All values below are estimates from a machine-learned model of what the named method would give, not calculations or measurements. Some random noise has been added.

Result for the complex formed by nitrogen at the silicon position and the sodium interstitial (N_Si–Naᵢ) in zinc-blende SiGe (chemically ordered alloy), ML-estimated HSE06 level, binding energy E_b for neutral defects (positive means attraction): 1.37 eV.
In ML-estimated HSE06, the binding energy of the added interstitial associated with Na at an interstitial site bound to a single PV defect in diamond-cubic germanium (remark: all defects neutral) is 1.9 eV.
The ML-estimated HSE06 result for the pair binding energy for neutral pair from neutral constituents (positive if bound) of the magnesium–copper complex (Mg(Ge)–Cuᵢ) in diamond-cubic Ge (Fd3̄m) is 1.31 eV.
For the trap binding energy (last interstitial only, all species neutral, positive if trapped) for the complex formed when the Ag interstitial joins a vacancy with three Al on neighbouring lattice sites in silicon-I, the ML-estimated HSE06 value is about 3.14 eV.
Next is a vacancy whose nearest neighbours include one N and two Ge in silicon (remark: all defects neutral), where ML-estimated HSE06 puts the overall binding energy at about 3.3 eV.
Turning to the Sc interstitial added to a single Be2V defect in silicon-I (remark: all defects neutral), the ML-estimated HSE06 stepwise interstitial binding energy amounts to about 3.3 eV.
With the ML-estimated HSE06 functional, the complex binding energy for neutral defects (positive if bound) for H in an interstitial position complexed with a substitutional Al atom in diamond-cubic germanium works out to about 1.5 eV.
For a vacancy decorated with one B on adjacent substitutional sites in elemental silicon with interstitial Ta attached, we find the ML-estimated HSE06 interstitial trapping energy (energy before capture minus energy after, neutral charge states throughout) to be about 4.31 eV.
For the W interstitial bound to the vacancy-centred AsV cluster in diamond cubic Si (#227), the ML-estimated HSE06 sequential binding energy (energy with which the preformed neutral cluster holds one further neutral interstitial) is 3.7 eV.
According to ML-estimated HSE06, the capture energy (drop in energy on adding one neutral interstitial to the neutral cluster) for the defect in α-germanium made by adding an interstitial Co atom to the vacancy-dopant cluster SbV equals 3.5 eV.
Checked the ML-estimated HSE06 stepwise interstitial binding energy for the complex formed when Ti at an interstitial site joins a cluster of one Al substituted next to a vacancy in Si-I (remark: all defects neutral) and got 2.10 eV.
